In place of calculations or measurements, all entries below give a machine-learned model's estimate of what the named method would yield. Some random noise has been added.

ML-estimated r2SCAN relaxed separation energy per unit area for the Cu(111)/MnP-type NiSi(011) boundary decorated with P impurities at 1.1e15 cm⁻² (remark: not checked against measurements): about 1.1 J/m2.
Question: For Ti-ended Ti5Si3(0001) (Mn5Si3 structure) covered first with 9.4e14 atoms/cm² of F and then with TiAl(101) (remark: this method has passed no lab check, and failed one on pairs that react), what is the impurity-modified work of separation in ML-estimated r2SCAN+rVV10? Answer: 1.2 J/m².
[ML-estimated r2SCAN] The work of separation (relaxed, with the impurity staying on whichever surface gives the lower energy) for an interface holding 7.3e14 S atoms per square centimetre between Pb(001) and tugarinovite-type WO2(111) (remark: not checked against measurements) is about 1.0 J/m2.
The relaxed separation work that ML-estimated r2SCAN+rVV10 assigns to the interface between Sn(100) and B-ended ScB2(0001) (aluminium diboride structure) containing F at a coverage of 1/2 ML (remark: this method has passed no lab check, and failed one on pairs that react) is 1.2 J/m2.
Applied to Sn(100) on CoSi2(110) (fluorite structure) with 2.5e14 C atoms per square centimetre trapped beneath the film (remark: not checked against measurements), ML-estimated r2SCAN gives the work of separation (relaxed separated slabs minus the joined interface, per unit area, with the impurity on its preferred side) as 1.6 J/m2.
When a film of W(110) on TaN-ended Ta2N(10-11) (ε-Fe2N structure) with 10.6 atoms of Cl per square nanometre at the interface (remark: this method has passed no lab check, and failed one on pairs that react) is treated with ML-estimated r2SCAN+rVV10, the relaxed work of separation (impurity left on the energetically preferred surface) is 1.3 J/m2.
[ML-estimated r2SCAN] The relaxed work of adhesion for MgO(110) (rock salt structure) coated with Cr(110), with H at 8.0 atoms per nm² at the boundary (remark: not checked against measurements) is 1.5 J/m2.
For an interface holding H at 1/3 monolayer coverage between TiAl(101) and rutile-type IrO2(100) (remark: not checked against measurements), the ML-estimated r2SCAN relaxed work of separation (impurity left on the energetically preferred surface) is about 4.6 J/m².
